Machine-learning estimates for possibly hypothetical materials.

compound, space group, case, theory, remark, result
hexagonal MoSi2 (molybdenum disilicide), P6222, In_Si, ML-r²SCAN with HSE06 band edges, further charges may be stable, transition level ε(0/-) measured from the VBM 0.00 eV
rhombohedral Mn3Na3O8, R-3m, "Vac_O^0, O-rich", ML-r2SCAN meta-GGA, -, E_f 0.65 eV
amorphous SiO2/HfO2 with an oxide layer of 50% Ba and 50% Ga, -, -, ML-r2SCAN meta-GGA, a learned potential made the glass; this method failed a lab check; the HfO2 is largely crystalline, shift in threshold voltage -0.747 V
orthorhombic CaCo2F16Mo2, Immm, -, ML-r²SCAN+U and HSE06, -, total (electronic + ionic) dielectric constant 5.89
"Ag0.5K0.5NbO3/SrTi0.5Sn0.5O3 heterojunction, (001) orientation, at the in-plane lattice constant of BaSnO3", -, -, an ML model of a dielectric-dependent hybrid + SOC, this method failed a lab check, band offset CBM(SrSn0.5Ti0.5O3) − CBM(K0.5Ag0.5NbO3) 1.55 eV
La4Mg2Co6Bi2As9, Pnma, -, ML-r²SCAN+rVV10, -, incompressibility 92 GPa
cubic Sr (strontium), Im-3m, Cu in dilute solid solution, ML-r2SCAN meta-GGA, -, solution energy relative to the elemental solute 0.91 eV
amorphous Al53Sr47 oxide, -, -, ML-r2SCAN meta-GGA, a learned potential made the glass, static k value 10.6
Sb(0001)/PdS2 monolayer, -, -, ML-r²SCAN+rVV10 with HSE06 band edges, this method failed a lab check, electron injection barrier 0.47 eV
BeS(110) with a Th3P4(110) overlayer, -, -, ML-r²SCAN+rVV10, this method failed a lab check, work of separation per unit area 0.79 J m-2
amorphous In87Ba13 oxide, -, -, ML-r²SCAN+rVV10, a learned potential made the glass, material density 6.62 g/cm^3
YScO2(O2), Cm, O vacancy, ML-r²SCAN with HSE06 band edges, further charges may be stable, transition level ε(+/0) measured from the VBM 1.39 eV
Ca4TiSn3Ge4O20, P-1, -, ML-HSE06 hybrid DFT, -, estimated band gap E_g 4.77 eV
amorphous Si90Mg10 oxide, -, -, ML-r2SCAN meta-GGA, a learned potential made the glass, estimated gap with tail states 4.81 eV
monoclinic BCoV, P21/c, -, ML-r2SCAN meta-GGA, -, G-modulus 168 GPa
"BiPO4(0001) with a SrSiO3(10-1) overlayer, fit 3", -, -, ML-r²SCAN+rVV10, this method failed a lab check, work of separation per unit area 1.06 J m-2
rhombohedral C6CoLaN6, R3, -, ML-r2SCAN meta-GGA, -, high-frequency dielectric constant ε_∞ 2.64
monoclinic AsCoO6Y2, P21/c, "(0 1 0) surface, from the bulk band edges", ML-HSE06 hybrid DFT, -, E_vac − E_VBM 6.43 eV
Hf2GaAg3, I-42d, (110) surface, ML-r2SCAN meta-GGA, -, surface energy σ 1.45 J m-2
crystalline Mo3TaC4 on amorphous Al2O3 with 2 O/nm² between them, -, -, ML-r2SCAN meta-GGA, a learned potential made the glass, work of separation W_sep without relaxation 2.34 J m-2
Cd(10-10)/ZrS3 monolayer, -, -, ML-r²SCAN+rVV10, -, ideal work of separation (unrelaxed) 0.40 J m-2
ScCu3Al2, P63/mmc, -, ML-r2SCAN meta-GGA, -, estimated band gap E_g 0.00 eV
tetragonal BaCu3NbO5, I4mm, -, ML-r2SCAN meta-GGA, -, incompressibility 79 GPa
orthorhombic Be3MgTe4, C222, -, ML-r2SCAN meta-GGA, -, "isotopically pure average lattice thermal conductivity at 300 K (r2SCAN, BTE) 20.0 W/m·K"
monolayer PdS2 on TiS2, -, -, ML-r²SCAN+rVV10, -, ideal work of separation (unrelaxed) 0.27 J m-2
CsRbY2Se4, P-1, -, "ML-r²SCAN+rVV10, quasi-harmonic to first order", -, r2SCAN-calculated average linear thermal expansivity at T = 300 K 15.1 ×10⁻⁶ K⁻¹
NaGdSi3Ge2Te6S4, P-1, -, ML-r²SCAN+rVV10, -, hole effective mass 1.37 m₀
monoclinic Ga12In3Ru4Ta, P21/m, -, ML-HSE06 hybrid DFT, -, estimated band gap E_g 0.00 eV
La3TaO7(110) with a VB2(10-11) overlayer, -, -, ML-r²SCAN+rVV10, this method failed a lab check, work of separation per unit area 1.10 J m-2
tetragonal InOPr, P4/mbm, -, ML-r2SCAN meta-GGA, -, incompressibility 66 GPa
amorphous Si81Sr12Al7 oxynitride with 5% N, -, -, ML-r2SCAN meta-GGA, a learned potential made the glass, estimated gap with tail states 4.04 eV
triclinic O5S5SnSr2Te2Ti, P-1, temperature: 300, ML-r2SCAN meta-GGA, -, "isotopically pure average lattice thermal conductivity at 300 K (r2SCAN, BTE) 0.99 W/m·K"